Machine-learning estimates for materials that may not exist (not first-principles results).

When YCu$_2$/Ge(111) is calculated with ML-r²SCAN with HSE06 band edges (remark: this method failed a lab check), the E$_c$ − E$_F$ at the interface is 0.35 eV.